{"compound": "ErRh2Sc2", "space_group": "I4/mmm", "method": "ML-r²SCAN", "RMS Fermi velocity [×10⁵ m/s]": 4.26}
{"compound": "Sr2PtCr3", "space_group": "Pmm2", "method": "ML-r²SCAN", "RMS Fermi velocity [×10⁵ m/s]": 3.41}
{"compound": "TbTiAl2", "space_group": "P4/mmm", "method": "ML-r²SCAN", "RMS Fermi velocity [×10⁵ m/s]": 3.90}
{"compound": "Ti3VZn2C2", "space_group": "P3m1", "method": "ML-r²SCAN", "RMS Fermi velocity [×10⁵ m/s]": 2.92}
{"compound": "YAg4Au", "space_group": "F-43m", "method": "ML-r²SCAN", "RMS Fermi velocity [×10⁵ m/s]": 4.70}
{"compound": "Ba3Ni2Ga4", "space_group": "C2/m", "method": "ML-r²SCAN", "RMS Fermi velocity [×10⁵ m/s]": 3.44}
{"compound": "Rh6Pd5Sn", "space_group": "P2/m", "method": "ML-r²SCAN", "RMS Fermi velocity [×10⁵ m/s]": 2.68}
{"compound": "SrBa5Zn2", "space_group": "Immm", "method": "ML-r²SCAN", "RMS Fermi velocity [×10⁵ m/s]": 2.63}
{"compound": "Y2Au3Ga4Al", "space_group": "P-4m2", "method": "ML-r²SCAN", "RMS Fermi velocity [×10⁵ m/s]": 7.61}
{"compound": "SrTlO2", "space_group": "P4/mmm", "method": "ML-r²SCAN", "RMS Fermi velocity [×10⁵ m/s]": 8.3}
{"compound": "CuIr9In2", "space_group": "P21/m", "method": "ML-r²SCAN", "RMS Fermi velocity [×10⁵ m/s]": 3.04}
{"compound": "Y3RuCa", "space_group": "Fmmm", "method": "ML-r²SCAN", "RMS Fermi velocity [×10⁵ m/s]": 2.84}
{"compound": "CaSb2Sn3", "space_group": "C2/m", "method": "ML-r²SCAN", "RMS Fermi velocity [×10⁵ m/s]": 6.33}
{"compound": "MnIr5Co6", "space_group": "Cmmm", "method": "ML-r²SCAN", "RMS Fermi velocity [×10⁵ m/s]": 3.24}
{"compound": "ZrNi6Pd", "space_group": "P4/mmm", "method": "ML-r²SCAN", "RMS Fermi velocity [×10⁵ m/s]": 2.66}
{"compound": "Y4Ni3C5", "space_group": "C2/m", "method": "ML-r²SCAN", "RMS Fermi velocity [×10⁵ m/s]": 2.72}
{"compound": "A15 Cr3Ir", "method": "ML-r²SCAN", "RMS Fermi velocity [×10⁵ m/s]": 1.82}
{"compound": "CoNi3Rh3", "space_group": "P63/m", "method": "ML-r²SCAN", "RMS Fermi velocity [×10⁵ m/s]": 2.82}
{"compound": "Pt2InP", "space_group": "Cmcm", "method": "ML-r²SCAN", "RMS Fermi velocity [×10⁵ m/s]": 6.96}
{"compound": "ScCuSi", "space_group": "Pnma", "method": "ML-r²SCAN", "RMS Fermi velocity [×10⁵ m/s]": 3.21}
{"compound": "Ba3SrAg2", "space_group": "C2/m", "method": "ML-r²SCAN", "RMS Fermi velocity [×10⁵ m/s]": 2.94}
{"compound": "Ni3PtHf4", "space_group": "Pm", "method": "ML-r²SCAN", "RMS Fermi velocity [×10⁵ m/s]": 3.37}
{"compound": "Mn2Co2CuPtGa2", "space_group": "P-4m2", "method": "ML-r²SCAN", "RMS Fermi velocity [×10⁵ m/s]": 7.41}
{"compound": "Sc2WNi9", "space_group": "R-3m", "method": "ML-r²SCAN", "RMS Fermi velocity [×10⁵ m/s]": 2.26}